Estimated by a model fitted to DFT

1. silicon, As_Si bound to a nearest-neighbour Si vacancy carrying total charge -2: estimated HSE06 migration enthalpy 1.15 eV
2. α-Al2O3, Ba on Al's site next to Hf on Al's site: ML-HSE06 binding energy at E_F = mid-gap 0.9 eV